Estimates, from a fitted model

# ML-estimated bandgap [eV]; ML-estimated mean atomic volume [Å³]; ML-estimated incompressibility [GPa]; ML-estimated melting temperature [K]
K2Cu(WO3)2: 1.47 14.9 59 1286
N3OS4Cl5: 3.03 22 11.9 306
samarium zinc indium selenide SmZn2InSe5: 1.95 25 49.3 1334
Cd0.4Al0.6Sb0.8Se0.2: 1.45 29 54 1191
La7S6Cl9: 3.70 25 59 1506
Cu2Zn0.38Cd0.62SnS4: 1.38 21 68 1213
lanthanum bismuth sulfide La1.24Bi0.76S3: 1.28 24 61 1587
Sm0.1Ho0.9Cr3B4O12: 3.46 9.6 191 1897